Neural-network predictions for possibly hypothetical materials (not calculations)

ML-DFT-r2SCAN predicts that a TiSb$_{2}$ contact on Si(100), with W segregation has an interface energy of 1.1 J/m².

ML-DFT-r2SCAN predicts that a VH$_{2}$ contact on Si(111) has an interface energy of 1.0 J/m².

ML-DFT-r2SCAN predicts that TaSn2 on GaSb(001) has an interface energy of 0.8 J/m².

ML-DFT-r2SCAN predicts that W on AlGaN2(10-10) has an interface energy of 2.5 J/m².